Task: estimate the ML-r²SCAN result for SiO2/HfO2 (amorphous, oxide dipole layer with Sm/Bi = 75/25) (remark: a learned potential made the glass; this method failed a lab check; the HfO2 is largely crystalline).
Answer: ΔVth -0.601 V

Task: estimate the ML-r²SCAN result for monoclinic CdBeSb2 (P21/c) (temperature: 300).
Answer: isotopically pure average lattice thermal conductivity at 300 K (r2SCAN, BTE) 2.38 W/mK

Q: What does ML-r2SCAN+rVV10 give for Sc14Se6S15 (P21/m)?
A: The bulk modulus B0 is 62 GPa.

Task: estimate the ML-r²SCAN result for the (0001) surface of Sc7W9C16 (R-3m).
Answer: vacuum work function 3.97 eV

Task: estimate the ML-r2SCAN+rVV10 result for Rb2O(100) on top of Ga2AsP(100) [zincblende (110)] (remark: this method failed a lab check).
Answer: work per unit area to separate the interface into two free surfaces 0.40 J m-2

Task: estimate the ML-r²SCAN result for amorphous aluminum scandium magnesium oxide (Al0.71Sc0.25Mg0.04O1.48) (remark: a learned potential made the glass).
Answer: formation energy -3.25 eV/atom

Q: What does ML-r²SCAN give for a dilute Cu solute in Mg (P4132)?
A: The heat of solution ΔH_sol from the pure element is 0.17 eV.

Task: estimate the ML-r2SCAN with HSE06 band edges result for Mg_Al in tetragonal AgHg2AlS4 (I-42m) (defect formation energy minimized over growth conditions) (remark: further charges may be stable).
Answer: ΔHf (EF = E_VBM + Eg/2) 0.67 eV